Estimates from a network trained on simulations for possibly hypothetical materials.

1. trigonal In5Ge3 in P3m1, no. 156: ML-r2SCAN predicted band gap 0.00 eV